## Rh (001) in contact with MgO (110)
ML-r2SCAN+rVV10 with HSE06 band edges results
Schottky barrier to the conduction band: 3.37 eV